an ML model of the study of adsorption in HSE06 (starting from r²SCAN's structures) predicts that CaLa2Zr3Ti3 (0001) (P-3m1) has an E_ads(H) from HSE06 of -0.85 eV.
ML-DFT (r2SCAN) predicts that the (331) surface of AlW2Fe (Fm-3m) has a WF of 4.54 eV.
ML-r²SCAN+rVV10 gives a-SiAlNaOx (Si:Al:Na = 86:7:7) (remark: a learned potential made the glass) a ρ of 2.27 g/cm^3.
ML-DFT (r2SCAN) predicts that Te2SeO6 (R-3m) has a K0 of 75 GPa.
ML-DFT (r2SCAN) predicts that GdY5Mn6Si3 (I4/mmm) (remark: without LO-TO splitting) has a highest optical phonon frequency at Γ of 297 cm-1.
ML-r²SCAN+rVV10 predicts that Pt(001)/rutile-structured SnO2(101) (remark: this method failed a lab check) has a work of separation (WoS) of 2.01 J m⁻².
ML-r²SCAN+rVV10 predicts that Mg2Ag2TeSe2 (P-1) has an electron effective mass m* of 0.187 m_e.
ML-DFT (r2SCAN) predicts that CuIn2AsSe2 (0 0 1) (P1) has an ionization potential of 5.11 eV.
ML-DFT (r2SCAN) gives Ti2RuIr2Si2 (1 0 5) (I-42d) an ionization potential of 4.36 eV.
ML-DFT (r2SCAN) predicts that CdIn2SnP4 (I-42m) has a K0 of 66 GPa.
ML-r²SCAN+rVV10 with HSE06 band edges gives La(001) on SiO2(100) (rutile structure) an electron Schottky barrier of 1.87 eV.
ML-r²SCAN+rVV10 gives Ge22H36N4O12 (P-1) an electron effective mass m* of 1.66 m_e.
ML-DFT (r2SCAN) predicts that the (104) surface of Co2NiPt (P4/mmm) has a WF of 4.97 eV.
an ML model of a dielectric-dependent hybrid with spin–orbit coupling predicts that SrSnO3/SrZrO3 on NdScO3(001) (remark: this method failed a lab check) has a VBO (SrSnO3 relative to SrZrO3) of -0.15 eV.
ML-DFT (r2SCAN) gives K2Zr(PO4)2 (11-20) (P-3) an ionization potential of 6.73 eV.
ML-PBEsol with spin–orbit coupling predicts that Nb2WCo9 (I4mm) has an electrical resistivity at 300 K of 34.6 uOhm cm.